Estimates for ideal, clean interfaces

* hexagonal PtSn(10-10)/cubic ZnS(100) interface: ML-r2SCAN+rVV10 (remark: this method failed a lab check: work of separation) W_sep 1.2 J/m²
* bcc W(110)/cubic Ba2MgWO6(100) interface: ML-r2SCAN+rVV10 (remark: this method failed a lab check: work of separation) W_sep 2.1 J/m²